Surrogate-model predictions

1. α-Al2O3, Fe_Al-Mo_Al complex: ML-estimated HSE06 binding energy with the Fermi level at the valence band's top -1.68 eV
2. 4H-SiC, nearest-neighbor pair of W in place of one C atom and Sc at a Si site: ML-estimated HSE06 (remark: shallow levels aren't counted) ε(+1/0) measured down from the conduction band edge 0.8 eV